Estimates for ideal, clean interfaces

crystal, theory, remark, interfacial work of separation [J/m²]
P4/mcc TaTe4(110) on P63/mmc Re(0001), estimated r2SCAN+rVV10, -, 1.74
Pm-3m NdCd (110)/Fm-3m Pt (111) stack, estimated r2SCAN+rVV10, -, 4.09
P-43n Ag3PO4(110) on F-43m ScNiBi(110), estimated r2SCAN+rVV10, -, 1.98
P6_3/mmc BN (0001)/R-3m RbLuO2 (0001) stack, estimated r2SCAN+rVV10, -, 0.24
Fm-3m CaTe (100)/I-4 BAsO4 (100) stack, estimated r2SCAN+rVV10, -, 0.49
I4/mcm W2B (001)/Cmcm Pd3Te2 (010) stack, estimated r2SCAN+rVV10, -, 3.86
P4/nmm ZrSiS(001) on Fm-3m Pt(111), estimated r2SCAN+rVV10, -, 1.85
Cd(0001) on ZnGa2O4(001) (spinel structure), estimated r2SCAN+rVV10, this method failed a lab check: a work of adhesion's change between two substrates, 0.86
P6_3/mmc NiAs (10-10)/P6_3mc InN (11-20) stack, estimated r2SCAN+rVV10, this method failed a lab check: work of separation, 1.5
P4_2/mnm MoO2 (101)/P2_1/m ZrS3 (001) stack, estimated r2SCAN+rVV10, this method failed a lab check: work of separation, 0.7
P-6m2 MoP (10-10)/I4/mmm NbPd3 (001) stack, estimated r2SCAN+rVV10, -, 3.87
F-43m InP (100)/P-43m Cu3TaSe4 (100) stack, estimated r2SCAN+rVV10, -, 0.93
Pt3Sn(111) on Ta-ended Ta2N(10−11) (ε-Fe2N structure), estimated r2SCAN+rVV10, "this method has passed no lab check, and failed one on pairs that react", 4.72
I4/m Zr5Te4(100) on P213 CoSi(110), estimated r2SCAN+rVV10, -, 1.35
I4/mmm ZrAl3 (101)/Fm-3m Li2Te (111) stack, estimated r2SCAN+rVV10, this method failed a lab check: work of separation, 0.71
I4/mmm VNi3 (112)/Fm-3m CoSi2 (111) stack, estimated r2SCAN+rVV10, -, 4.19